Machine-learning estimates, not calculations

With surrogate r²SCAN+rVV10, we obtain for Mg(0001) on VB(101) (CrB structure) (remark: this method has passed no lab check, and failed one on pairs that react) a separation work of 2.43 J m⁻².

With surrogate r²SCAN+rVV10, we obtain for Li(110) on V-ended VB2(0001) (aluminium diboride structure) (remark: this method has passed no lab check, and failed one on pairs that react) a separation work of 2.13 J m⁻².